ML estimates for known or invented materials

1. KAsF6 (#206): ML-r2SCAN + SOC spin-orbit-induced spin splitting in the valence band 0.00 meV
2. Na4Be3(VO4)3Br (P-43n): ML-r²SCAN E_coh 5.43 eV per atom